A fitted model's guesses

| compound | space group | theory | E_surf [J/m²] |
|---|---|---|---|
| Pd3GeO (211) surface | Pm-3m | ML-r2SCAN | 0.57 |